Estimated by a model fitted to DFT

According to ML-hybrid DFT (HSE06), Mo hopping between interstitial positions in OZn (P63mc, #186) (wurtzite, charge state +2) has a migration barrier of 1.17 eV.
According to ML-predicted hybrid DFT (HSE06), the Si(Sb)–Ag(Ga) complex in cubic GaSb (remark: shallow levels aren't counted) has an E(2-/-) - E_VBM of 0.38 eV.
At the estimated DFT (r2SCAN) level, Co migration by the interstitial mechanism in ZrO2 (P42/nmc) (tetragonal, charge +3) shows a migration barrier of 2.48 eV.
According to ML-hybrid DFT (HSE06), the N(i)–Cl(i) complex in rhombohedral AlLaO3 (R-3c, #167) has an E_bind (Cl(i)^× + N(i)^• -> (Cl(i)–N(i))^•, energy released on pairing) of 1.05 eV.
At the ML-hybrid DFT (HSE06) level, the H(i)–Mn(Sn) complex in cassiterite (O2Sn) (remark: shallow levels aren't counted) shows an E(+/2+) - E_VBM of 0.64 eV.
At the ML-hybrid DFT (HSE06) level, the N(i)–C(i) complex in cubic In2O3 (remark: shallow levels aren't counted) shows an E(+/3+) - E_VBM of 1.8 eV.
According to ML-predicted hybrid DFT (HSE06), the Ti(Sr)–I(O) complex in tetragonal O3SrTi has an E_bind (EF at midgap, energy released on pairing) of 0.43 eV.
According to ML-predicted hybrid DFT (HSE06), Mg on In's site next to Sr on In's site in InGaZnO4 (P2/m) (an ordered alloy) has an E_bind (EF at the VBM, energy released on pairing) of 0.6 eV.
According to ML-estimated hybrid DFT (HSE06), the Si(La)–C(La) complex in hexagonal La2O3 has an E_bind (C(La)^•• + Si(La)^• -> (C(La)–Si(La))^•••, energy released on pairing) of 0.75 eV.
At the surrogate hybrid DFT (HSE06) level, the Mo(Si)–Ge(Si) complex in sinoite (N2OSi2) shows an E_bind (Ge(Si)′ + Mo(Si)′ -> (Ge(Si)–Mo(Si))′′, energy released on pairing) of 0.41 eV.
At the ML-hybrid DFT (HSE06) level, Mo on W's site next to Ta on W's site in 2H-WSe2 (P63/mmc) shows an E_bind (neutral pair from neutral constituents, energy released on pairing) of -0.16 eV.
According to surrogate hybrid DFT (HSE06), Re hopping between interstitial positions in GaN (P63mc, #186) (wurtzite, charge state 0) has a migration barrier of 1.31 eV.
According to estimated DFT (r2SCAN), O hopping between interstitial positions in MoS2 (P63/mmc, #194) (bulk 2H, charge state 0) has a migration barrier of 1.36 eV.
At the ML-hybrid DFT (HSE06) level, the V(B)–As(B) complex in cubic AsB (remark: shallow levels aren't counted) shows an acceptor ionization energy (-/0) of 0.85 eV.
At the ML-DFT (r2SCAN) level, Mn hopping between interstitial positions in MgO (Fm-3m, #225) (rock-salt, charge state +3) shows a migration barrier of 0.96 eV.
At the ML-estimated hybrid DFT (HSE06) level, the Mo(Ge)–Cu(Ge) complex in rutile GeO2 (P42/mnm, #136) (remark: shallow levels aren't counted) shows an E(2-/-) - E_VBM of 3.19 eV.
According to surrogate hybrid DFT (HSE06), Se on Ge's site next to Si on Ge's site in diamond-cubic Ge (Fd-3m) (remark: shallow levels aren't counted) has an E(+/2+) - E_VBM of 0.7 eV.
According to surrogate hybrid DFT (HSE06), the K(i)–Be(Si) complex in α-quartz O2Si has an E_bind (Be(Si)^× + K(i)^• -> (Be(Si)–K(i))^•, energy released on pairing) of 1.2 eV.
According to ML-estimated hybrid DFT (HSE06), Ba on Hf's site next to Mn on Hf's site in monoclinic HfO2 (P21/c) has an E_bind (EF at the CBM, energy released on pairing) of -0.95 eV.
According to surrogate hybrid DFT (HSE06), the Fe(Ga)–Be(Ga) complex in ZB AsGa has an E_bind (Be(Ga)′ + Fe(Ga)^× -> (Be(Ga)–Fe(Ga))′, energy released on pairing) of 0 eV.
At the estimated hybrid DFT (HSE06) level, vacancy-assisted diffusion of substitutional Mn on Al sites in Al2O3 (C2/m, #12) (θ-phase, charge state -3) shows a migration barrier of 2.48 eV.
According to estimated hybrid DFT (HSE06), the Ni(Al)–Mn(Al) complex in wurtzite AlN (P63mc, #186) has an E_bind (Mn(Al)^× + Ni(Al)′ -> (Mn(Al)–Ni(Al))′, energy released on pairing) of 0.26 eV.
At the ML-hybrid DFT (HSE06) level, the Mn(i)–H(i) complex in beta-Ga2O3 (C2/m, #12) (remark: shallow levels aren't counted) shows an E(2+/3+) - E_VBM of 2.18 eV.
At the ML-estimated hybrid DFT (HSE06) level, the Mg(Si)–B(Si) complex in c-Si shows an E_bind (B(Si)′ + Mg(Si)^× -> (B(Si)–Mg(Si))′, energy released on pairing) of 0.51 eV.
According to estimated hybrid DFT (HSE06), Mo migration by the interstitial mechanism in BeO (P63mc) (wurtzite, charge 0) has a migration barrier of 2.04 eV.
At the surrogate hybrid DFT (HSE06) level, the F(i)–V(P) complex in ZB InP shows an E_bind (V(P)^• + F(i)′ -> (V(P)–F(i))^×, energy released on pairing) of 1.36 eV.
At the estimated hybrid DFT (HSE06) level, the N(i)–Be(C) complex in C (Fd-3m, #227) shows an E_bind (Be(C)′ + N(i)^× -> (Be(C)–N(i))′, energy released on pairing) of 3.62 eV.
According to surrogate hybrid DFT (HSE06), the Y(Zr)–S(O) complex in HfO4Zr (Pc, #7) (ordered alloy) has an E_bind (S(O)^× + Y(Zr)′ -> (S(O)–Y(Zr))′, energy released on pairing) of 0.07 eV.
According to estimated hybrid DFT (HSE06), the Ti(Ga)–Cd(Ga) complex in zinc blende GaP (F-43m, #216) (remark: shallow levels aren't counted) has an E_CBM - E(-/0) of 0.89 eV.
At the estimated hybrid DFT (HSE06) level, the complex formed by interstitial zinc and zinc-site potassium in ZnTe shows an E_bind (EF at the CBM, energy released on pairing) of 0.23 eV.
At the estimated DFT (r2SCAN) level, vanadium migration by the interstitial mechanism in SiC (P63mc) (4H, charge +2) shows a migration barrier of 2.92 eV.
At the ML-estimated hybrid DFT (HSE06) level, Ge hopping between interstitial positions in BN (P63/mmc, #194) (hexagonal, charge state -2) shows a migration barrier of 0.58 eV.